Approximate values: calculated results with some random noise added.

The entry for Al diffusing interstitially in rutile SnO₂ (P4₂/mnm, tetragonal, +3 charge state) records the approximate r²SCAN upper bound on the migration barrier (in all three dimensions) as about 2.7 eV.
Estimated migration barrier (along [0 0 1]) for V_O-mediated C_O diffusion in polar orthorhombic HfO₂ (Pca2₁, orthorhombic, neutral) (approximate HSE06): 1.44 eV.
Note on a-Pt₀.₅₀Si₀.₅₀/Si interface model 2 with P_Si in plane 2 (site 4, 4 Si in the first shell): shift of the electron barrier with approximate HSE06 (Ansatz, unrelaxed) is -0.42 eV.
Next is a-Ti₀.₅₀Si₀.₅₀/Si interface model 11 with In_Si in plane 4 (site 1, 4 Si in the first shell), where approximate HSE06 (Ansatz, unrelaxed) puts the segregation energy from the bulk at about -0.76 eV.
Property: transition level above valence band (0/-1); system: C substituting for O complexed with Ge substituting for Si in low quartz (SiO₂) (remark: C_O–Ge_Si can rearrange into a lower defect); approximate PBE0 value: about 5.41 eV.
In the case of the gallium(010)/beryllium oxide (112̄0) interface, the electron barrier from approximate r2SCAN+rVV10 with HSE06 band edges is about 5.0 eV.
